Estimates, from a fitted model

# ML-estimated band gap [electron volts]; ML-estimated enthalpy of formation from the elements [eV per atom]
HgBrF | 3.0 -1.07
RbZrTeS3 [Cmcm] | 1.7 -1.32
Sr₃AsBr₃ | 2.8 -2.13
NaLiEuS₂ | 2.1 -1.81
LiCaP | 2.3 -1.19
Pb₄Sb₂I₃ | 0.68 -0.38
CaMg₀.₅Zn₁.₅N₂ | 2.2 -0.72
ScCuGe₂S₆ | 1.9 -0.88
Cs₂TlInCl₆ | 3.5 -1.71
Li₀.₉₁Zn₀.₀₉NbO₃ | 3.8 -2.76
Zn0.9Cd0.1Se | 2.5 -0.85
Bi3S4F | 1.0 -0.67
SrP2O5 | 6.4 -2.76
Be₂HgS₄Te | 2.2 -0.62
CdSe₀.₅₃O₀.₄₇ | 1.5 -0.96
Ca₂GdSbO₆ | 4.2 -3.01
MgGa0.5Al1.5GeTe6 [R3] | 1.0 -0.55
Ba₈Ga₁₀B₁₂O₄₁ | 4.6 -2.77
Rb2Nd2Sb2S9 | 2.1 -1.25
Li₀.₈K₀.₂NbO₃ | 3.6 -2.77
RbSn₀.₄Ge₀.₆Br₃ | 2.2 -1.26
RbZrPbO₄ | 2.9 -2.41
HgEuZr₂Se₆ | 1.1 -1.44
KY(SO₃)₂ | 5.8 -2.28
Co₀.₂Mn₀.₈WO₄ | 2.6 -2.18
SrAg8Te5 | 0.58 -0.38
La₆Al₁.₈Ga₀.₂GeS₁₄ | 2.8 -1.99
In2Ag2SnSe6 [Cc] | 1.3 -0.45
NaSb(SO₄)₂ | 4.6 -1.64
Cd₃N₂ | 0.41 0.25
NaLaMnSe₃ | 1.9 -1.58
Rb₂Al₂SnS₆ | 2.9 -1.26